Estimated by a model fitted to DFT

α-SnO (P4/nmm), single Fe atom replacing Sn in the first coordination shell of substitutional Na on the Sn site
functional: estimated HSE06
binding energy associated with Fe_Sn(0) + Na_Sn(-1) → Fe_Sn–Na_Sn(-1): 0.14 eV

HfSiO4 (I41/amd), complex of Hf substituting for O and I substituting for O
functional: estimated HSE06
remark: shallow levels aren't counted
location of ε(0/-1) above the valence band edge: 5.41 eV

monoclinic HfO2, single W atom replacing Hf immediately neighbouring Se on the O sublattice
functional: ML-estimated HSE06
energy gain upon Se_O(0) + W_Hf(-1) → Se_O–W_Hf(-1): 1.03 eV

cubic Y2O3, Ta at an Y site beside Li substituting for Y
functional: estimated HSE06
remark: shallow levels aren't counted
energy of the +1/0 transition above the valence band top: 0.87 eV

zinc-blende SiGe (F-43m), complex of substitutional Al on the Ge sublattice and a P_Si substitution, an ordered alloy
functional: estimated HSE06
binding energy for all-neutral constituents: 1.78 eV

wurtzite GaN, single C interstitial paired with a single Ge atom replacing Ga at nearest-neighbour distance
functional: ML-HSE06
remark: shallow levels aren't counted
ε(+2/+1) referenced to the valence band edge: 1.22 eV

4H-SiC, substitutional In on the C sublattice paired with In on the C site
functional: surrogate HSE06
binding energy of the pair in charge state +2: 1.05 eV

rutile SnO2, complex of one Sr atom in place of a host Sn atom and substitutional Mg on the Sn site at nearest-neighbour separation
functional: estimated HSE06
binding energy (positive if they attract) (Fermi level at the valence band's top): 1.37 eV

rhombohedral perovskite LaAlO3, B_La-Li_i pair
functional: ML-HSE06
binding energy (positive if they attract) (B_La(-4) + Li_i(+1) → B_La–Li_i(-3)): 1.94 eV

rutile GeO2, complex of aluminum replacing a germanium atom and scandium at a germanium site
functional: ML-HSE06
equilibrium binding energy at mid-gap: -0.41 eV

monoclinic ZrO2, first-neighbour pair formed by one Ba atom in place of a host Zr atom and Al substituting for Zr
functional: ML-estimated HSE06
remark: shallow levels aren't counted
location of ε(0/-1) above the valence band edge: 0.91 eV

diamond cubic Si (Fd-3m), Ag on Si's site next to interstitial Cr
functional: ML-HSE06
binding energy when E_F lies at mid-gap: 1.19 eV

hexagonal BN, extra Co atom between lattice sites immediately neighbouring substitutional P on the N site
functional: ML-estimated HSE06
binding energy (positive if they attract) (between neutral defects): 1.4 eV

anatase TiO2 (I41/amd), Si in place of one Ti atom next to Zn on the Ti site
functional: estimated HSE06
binding energy (positive if they attract) (Fermi level at the conduction band's bottom): 0.25 eV

CaF2, Hf(Ca) diffusing via V(Ca) carrying total charge 0, fluorite-type
functional: ML-predicted r2SCAN
migration enthalpy: 2.87 eV

β-Ga2O3, nearest-neighbor pair of Te in place of one O atom and In replacing a Ga atom
functional: estimated HSE06
remark: shallow levels aren't counted
+2/0 level, VBM-referenced: 1.62 eV

rock-salt TiN, In_N–V_N pair
functional: estimated r2SCAN
activation energy for migration: 3.84 eV

ZnTe (F-43m), Ta hopping via vacancies, zinc-blende, on Zn's site, paired with a vacancy of Zn, charge -2
functional: ML-r2SCAN
kinetic barrier to long-range diffusion: 1.54 eV

diamond-cubic Ge, Al_Ge-In_Ge complex
functional: ML-HSE06
remark: shallow levels aren't counted
E(0/-1) − E_VBM: 0.15 eV

wurtzite BeO, As-on-O substitution with a single F interstitial as its nearest neighbour
functional: ML-HSE06
remark: shallow levels aren't counted
location of ε(+3/+2) above the valence band edge: 0.48 eV

fluorite CeO2, nearest-neighbour pair of K occupying one Ce site and an extra Fe atom between lattice sites
functional: ML-estimated HSE06
energy released by the reaction K_Ce(-3) + Fe_i(+3) → K_Ce–Fe_i(0): 1.91 eV

wurtzite ZnO, Br on O's site next to interstitial Be
functional: ML-HSE06
energy released by the reaction Br_O(+1) + Be_i(+2) + 2 e⁻ → Br_O–Be_i(+1): -0.63 eV

zinc-blende GaAs (F-43m), nearest-neighbor pair of sulfur at an arsenic site and a manganese atom occupying a gallium site
functional: ML-estimated HSE06
remark: shallow levels aren't counted
+1/0 level, VBM-referenced: 0.03 eV

cubic diamond (C), In_C substitutional defect next to one B atom in place of a host C atom
functional: ML-estimated HSE06
charge-neutral pair binding energy: 2.79 eV